# Neural-network predictions for materials that may not exist (not first-principles results)

When the β-Al0.75In0.5Ga0.75O3–β-Ga2O3 heterointerface, (010) orientation, at the in-plane lattice constant of β-Al0.5Ga1.5O3 is calculated with an ML model of a dielectric-dependent hybrid + spin-orbit coupling (remark: this method failed a lab check), the valence-band offset (first layer minus the second layer) is 0.10 eV.
We ran ML-r2SCAN on Na2Mo3S4 (space group P-1) and found that its ΔHf is -1.00 eV atom⁻¹.